Estimated by a model fitted to DFT

{"compound": "Pm-3m Ti3InN(100) on Pnma IrSi(011)", "method": "surrogate r2SCAN+rVV10", "interface separation energy [J/m²]": 3.71}